Approximate values from a learned model for real and hypothetical materials (not calculations)

Fe3Ga2Si4 [Cmcm], (010)-oriented surface by ML-r2SCAN → surface energy 1.60 J/m2
melt-quenched amorphous tungsten-fluorine (73 at.% W and 27 at.% F, ρ = 2.230 g/cm³) by ML-r2SCAN (remark: a learned potential made the glass) → static dielectric constant 16.7
EuPb2NbO6 [R-3], (02-21)-oriented surface by ML-r2SCAN → surface energy 0.69 J/m2
Os dissolved in Au at 900 K by ML-r2SCAN → free energy of segregation to grain boundaries -0.10 eV
YB2/InP (110) Schottky junction by ML-r²SCAN with HSE06 band edges (remark: this method failed a lab check) → electron barrier 0.27 eV
AgBPd5Pt8 [P4/mmm] by ML-PBEsol+SOC → resistivity at 300 K 22.1 μΩ cm
MnFe3B5 [Cmcm], (041)-oriented surface by ML-r²SCAN+rVV10 → work function 4.89 eV
HfH2 (101) deposited on RbNdSe2 (0001) by ML-r²SCAN+rVV10 (remark: this method failed a lab check) → work of separation 0.18 J/m²
MnPt4Al3 [I4/mmm] by ML-r2SCAN → formation energy -0.97 eV/atom
Sc5AsPdSe3 [Pm], Se migration by the interstitial mechanism, path: the easiest by ML-r²SCAN on a learned potential's paths → migration barrier 0.92 eV
SnF3 (110)/cubic C (111) stack by ML-r²SCAN+rVV10 with HSE06 band edges → valence offset (film less substrate) 0.15 eV
AgAlSe2 (101)/CuGaSe2 (110) stack by ML-r²SCAN+rVV10 with HSE06 band edges → valence offset (film less substrate) -0.61 eV